Estimated by a model fitted to DFT

4H-SiC, complex of a F substitutional on C and Na in an interstitial position; estimated HSE06; association energy ((F_C–Na_i)^{••••} formed from F_C^{•••} + Na_i^{•}, isolated defects minus complex) -1.2 eV